formula  functional  remark  electron barrier [eV]
TiSb2 on diamond(111)  ML-r2SCAN with HSE06 band edges  this method failed a lab check  3.93